Task: estimate the ML-PBEsol result for the (111) surface of MgSc2N3 (space group I4/mmm).
Answer: work function 4.2 eV